Source of all values: a machine-learned model estimating the named method's output, not calculations or measurements. Some random noise has been added.

According to ML-estimated r²SCAN, the segregation energy (best interface site versus semiconductor bulk, negative values favour pile-up) for a single Zn interstitial at the interface of Si(110) with an overlayer of In (remark: an idealized interface) equals about -2.0 eV.
Result for the Y<sub>5</sub>Sn<sub>3</sub>/Si(100) interface with an interstitial Hf atom (remark: an idealized interface), ML-estimated r²SCAN level, segregation energy (minimum dopant energy over interface sites minus its energy within the semiconductor): -1.55 eV.
Result for an interface between Nb and Si(110) containing Ni at an interstitial site (remark: an idealized interface), ML-estimated r²SCAN level, dopant segregation energy (best interface site relative to the semiconductor interior, negative if the interface is preferred): about -2.5 eV.
Within the ML-estimated r²SCAN approximation, the interfacial segregation energy (energy at the preferred interface site, taking the semiconductor interior as zero) for interstitial Ni at the Ni<sub>2</sub>Ge/Si(110) interface (remark: an idealized interface) takes the value -1.76 eV.
Based on ML-estimated r²SCAN, the segregation energy (energy change on moving the dopant from inside the semiconductor to its most stable interface site) for substitutional Ga on the Si site at the buried interface of NiGe-covered SiGe(100) (remark: an idealized interface) is estimated at about -0.2 eV.
If ML-estimated r²SCAN is used for the Mg-on-Si substitution at the interface of PdGa on Si(100) (remark: an idealized interface), the resulting dopant segregation energy (positive if the dopant prefers the semiconductor interior to every interface site) is -2.8 eV.
ML-estimated r²SCAN puts the segregation energy (final minus initial energy as the dopant leaves the semiconductor interior for the best interface site) for N occupying one Ge site at the interface between Ca<sub>5</sub>Si<sub>3</sub> and Ge(100) (remark: an idealized interface) at about -2.1 eV.
In the case of a single P atom replacing Si at the plane of contact between a-Nb<sub>0.9</sub>Ti<sub>0.1</sub>O<sub>2.45</sub> and SiGe(100) (remark: an idealized interface; a learned potential made the glass), the segregation energy (negative when the best interface site is more stable than a site inside the semiconductor) from ML-estimated r²SCAN is about -0.45 eV.
The predicted dopant segregation energy (positive if the dopant prefers the semiconductor interior to every interface site) for the Al_Ge substitutional defect at an interface site in the Ti<sub>5</sub>Si<sub>3</sub> (Mn5Si3 type)/Ge(100) stack (remark: an idealized interface), using ML-estimated r²SCAN, is -1.01 eV.
Method: ML-estimated r²SCAN; property: minimum segregation energy (interface minus semiconductor interior, at the most favourable site); structure: Sb on a host lattice site at the buried interface of V<sub>3</sub>Ge-covered Si(100) (remark: an idealized interface); value: -0.69 eV.
